Machine-learning estimates, not calculations

According to ML-predicted r2SCAN+rVV10, R-3m RbTbS2(10-11) on R-3m RbTmS2(10-11) has an ideal work of separation of 1.02 J/m².
At the ML-predicted r2SCAN+rVV10 level, hexagonal GaN(10-10) covered by tetragonal Ta₂Si(101) (remark: this method failed a lab check: work of separation) shows an ideal work of separation of 2.49 J/m².